Machine-learning estimates, not calculations

ML-estimated HSE06 run on In0.5Ga0.5As, with In and Ga in alternate (001) planes (the real alloy is mostly random), nearest-neighbor pair of zinc on the gallium site and substitutional lanthanum on the gallium sublattice finished: binding energy with the Fermi level at the valence band's top = 0.11 eV
ML-predicted HSE06 run on HfZrO4 in Pc, La-on-Hf substitution as a nearest neighbour of P substituting for Zr, an ordered alloy (remark: shallow levels aren't counted) finished: +2/+1 level, VBM-referenced = 0.61 eV
ML-estimated HSE06 run on rutile TiO2, substitutional Nb on the Ti sublattice next to a Na interstitial finished: binding energy of the +2 complex = -0.04 eV
estimated r2SCAN run on Ga2O3 in C2/m, interstitial cobalt diffusion, β-phase, charge 0 finished: hopping barrier for long-range diffusion = 0.07 eV
estimated HSE06 run on InGaZnO4 in P2/m, P atom occupying an In site beside As in place of one Ga atom, an ordered alloy (remark: shallow levels aren't counted) finished: E(+2/0) − E_VBM = 2.88 eV
ML-predicted HSE06 run on monoclinic HfO2, nearest-neighbor pair of a Na_i interstitial and In substituting for Hf finished: charge-conserving binding energy for In_Hf(-1) + Na_i(+1) → In_Hf–Na_i(0) = 0.51 eV
ML-predicted HSE06 run on zinc-blende ZnS in F-43m, nearest-neighbor pair of a Sn atom occupying a Zn site and a K_Zn substitution finished: fixed-charge binding energy (q = -1) = 0.18 eV
surrogate HSE06 run on corundum (Al2O3), Mo_Al-Zr_Al complex finished: binding energy of the -1 complex = 1.46 eV
ML-estimated HSE06 run on cubic diamond (C), P on C's site next to interstitial Ni finished: pair binding energy (P_C(+1) + Ni_i(0) → P_C–Ni_i(+1)) = 0.06 eV
estimated HSE06 run on wurtzite ZnO in P63mc, nearest-neighbor pair of a Ni_i interstitial and Mo substituting for Zn finished: binding energy (positive if they attract) (Mo_Zn(+1) + Ni_i(0) → Mo_Zn–Ni_i(+1)) = 0.29 eV
surrogate HSE06 run on bulk 2H-MoS2, 1NN complex of O at a site normally held by S with Ba occupying one Mo site finished: binding energy at E_F = the conduction band's bottom = 1.01 eV
surrogate HSE06 run on beta-Si3N4, complex of the Sc_Si substitutional defect and Be on the Si sublattice at nearest-neighbour separation finished: binding energy, neutral complex from neutral partners = 1.25 eV
estimated HSE06 run on 4H-SiC, P occupying one Si site next to a single Si vacancy finished: complex binding energy, P_Si(+1) + v_Si(-2) → P_Si–v_Si(-1) = 1.23 eV
estimated HSE06 run on zinc-blende InP in F-43m, nearest-neighbor pair of Cd replacing an In atom and substitutional B on the In sublattice finished: neutral-state association energy = 0.04 eV
ML-HSE06 run on cubic BAs in F-43m, Sn on B's site next to interstitial C finished: reaction energy gain for Sn_B(+1) + C_i(0) → Sn_B–C_i(+1) = 0.22 eV
ML-predicted HSE06 run on wurtzite GaN, first-neighbour pair formed by substitutional Mn on the Ga site and a single P atom replacing N finished: neutral binding energy = 0.64 eV